Learned estimates of DFT results.

Task: estimate the ML model of the study of a defect (r2SCAN, against HSE06's band edges) result for a hydrogen interstitial defect in Be$_2$Si$_4$As$_2$PbO$_{14}$ (P$\bar{1}$, no. 2) (remark: further charges may be stable).
Answer: ΔE$_f$ of the defect at midgap under optimal growth conditions for its formation 1.23 eV